Approximate values from a learned model for materials that may not exist

With ML-r2SCAN with hybrid band edges, we obtain for the Hf0.8Sr0.2O1.31N0.33–GaN interface (remark: a learned potential made the glass; this method failed a lab check) a conduction-band offset ΔE_c (barrier for electrons) of 1.6 eV.
Calculations on the BYO3–4H-SiC interface with ML-r2SCAN with hybrid band edges (remark: a learned potential made the glass; this method failed a lab check) yield a conduction-band offset ΔE_c (barrier for electrons) of 1.4 eV.